# Neural-network predictions for known or invented materials (not first-principles results)

When a (0001)-oriented surface of BaNi₂P₂O₈ [R3̄, rhombohedral] (from the bulk band edges) is calculated with ML-r2SCAN+U, the IP is 5.05 eV.
We ran ML-DFT-HSE06 on a (011̄2)-oriented surface of Rb₃Y₂N₉H₁₈ [R3̄c, rhombohedral] (from the bulk band edges) and found that its IP is 4.46 eV.
When a (201)-oriented surface of Cs₃SbBr₆ [P4₂/m, tetragonal] (from the bulk band edges) is calculated with ML-r2SCAN+rVV10, the IP is 5.74 eV.
We ran ML-DFT-HSE06 on a (213̄4)-oriented surface of yttrium scandium nitride YScN₂ [R3̄m, rhombohedral] (from the bulk band edges) and found that its IP is 3.52 eV.
When a (100)-oriented surface of bismuth gallium oxide BiGaO₃ [Pnma, orthorhombic] (from the bulk band edges) is calculated with ML-DFT-HSE06, the IP is 6.70 eV.
We ran ML-DFT-r2SCAN on a (001)-oriented surface of Sc₂Se₄O₁₁ [C2/c, monoclinic] (from the bulk band edges) and found that its IP is 6.55 eV.
When a (100)-oriented surface of barium lanthanum selenide BaLa₂Se₄ [I4̄2d, tetragonal] (from the bulk band edges) is calculated with ML-DFT-HSE06, the IP is 4.83 eV.
We ran ML-DFT-r2SCAN on a (010)-oriented surface of La₂TeO₆ [P1, triclinic] (from the bulk band edges) and found that its IP is 6.44 eV.
We ran ML-DFT-HSE06 on a (012)-oriented surface of Sr₂B₂O₅ [P2₁/c, monoclinic] (from the bulk band edges) and found that its IP is 6.42 eV.
We ran ML-DFT-r2SCAN on the (100) surface of LaOS [Cmce] (from the bulk band edges) and found that its IP is 5.50 eV.
We ran ML-DFT-HSE06 on a (101)-oriented surface of ordered K₆Si₂.₅Sn₂.₅Ag₄S₁₅ [P2/m, monoclinic] (from the bulk band edges) and found that its IP is 5.24 eV.
When a (101)-oriented surface of calcium copper oxide CaCu₂O₄ [I4₁/a, tetragonal] (from the bulk band edges) is calculated with ML-DFT-HSE06, the IP is 6.16 eV.
When a (110)-oriented surface of TiMgGeO₅ [C2/c, monoclinic] (from the bulk band edges) is calculated with ML-DFT-r2SCAN, the IP is 8.13 eV.
We ran ML-r2SCAN+rVV10 on a (011̄2)-oriented surface of AgCu₄Al₈Li₃Te₁₆ [R3, rhombohedral] (from the bulk band edges) and found that its IP is 5.13 eV.
When a (011)-oriented surface of Hg₂BaSi₂O₇ [Pnma, orthorhombic] (from the bulk band edges) is calculated with ML-DFT-HSE06, the IP is 6.92 eV.
When a (001)-oriented surface of YTeCS₇F₅₅ [P1̄, triclinic] (from the bulk band edges) is calculated with ML-DFT-HSE06, the IP is 10.49 eV.
We ran ML-DFT-HSE06 on the (10-11) surface of GdSF [R-3m] (from the bulk band edges) and found that its IP is 7.03 eV.
When a (010)-oriented surface of barium zinc oxide Ba₃ZnO₄ [Pmc2₁, orthorhombic] (from the bulk band edges) is calculated with ML-DFT-HSE06, the IP is 3.63 eV.
When a (211)-oriented surface of Nd₂GeO₅ [Pnma, orthorhombic] (from the bulk band edges) is calculated with ML-DFT-HSE06 (remark: 4f levels left out), the IP is 7.13 eV.
When the (101) surface of Cu2CdSiTe4 [I-42m] (from the bulk band edges) is calculated with ML-r2SCAN+rVV10, the IP is 4.80 eV.
When the (001) surface of BaCdSbF [P4/nmm] (from the bulk band edges) is calculated with ML-r2SCAN+rVV10, the IP is 3.59 eV.
When the (100) surface of FeBi2O4Br [P4/mmm] (from the bulk band edges) is calculated with ML-DFT-HSE06, the IP is 6.54 eV.
When a (001)-oriented surface of rubidium tantalum sulfide Rb₃TaS₄ [Pnma, orthorhombic] (from the bulk band edges) is calculated with ML-DFT-HSE06, the IP is 5.09 eV.
We ran ML-r2SCAN+rVV10 on a (100)-oriented surface of CdKSAs₂ [P1̄, triclinic] (from the bulk band edges) and found that its IP is 3.69 eV.